Approximate values from a learned model for possibly hypothetical materials (not simulated directly):

TiPdGe on ZnTe(110) by ML-r2SCAN meta-GGA → specific interface energy γi 0.9 J m⁻²
NaB3As in P-3m1, neutral B vacancy, B-rich by ML-r2SCAN meta-GGA → formation energy E_f 2.9 eV
NaCl-type radium sulphide, (100) facet by ML-r2SCAN+rVV10 → ionization potential 4.2 eV
CaCrLa2O6 in P-1 by ML-r2SCAN+U → hole effective mass mp* 8 m_e